Within ML-r2SCAN+rVV10 with HSE06 band edges, tetragonal MgF2 (101) deposited on rhombohedral InF3 (01-12) is found to have a band offset VBM(MgF2) − VBM(InF3) of 0.33 eV.

Sr3GaN3 (space group Pnma, No. 62) was studied in ML-r²SCAN, where its predicted band gap equals 1.31 eV.

A (110)-oriented surface of AgIn2AsN4 (space group Pmn21, No. 31) was studied in an ML model of the study of adsorption in HSE06 (starting from r2SCAN's structures), where its sulfur adsorption energy calculated with the HSE06 hybrid functional equals -0.18 eV.

Within ML-r2SCAN with HSE06 band edges, YIn on InGaAs2(001) (remark: this method failed a lab check) is found to have an electron Schottky barrier of -0.39 eV.